Formula	Method	Remark	Dens. [g/cm3]
amorphous Co39Fe23B34P4	ML-r2SCAN	a learned potential made the glass	7.43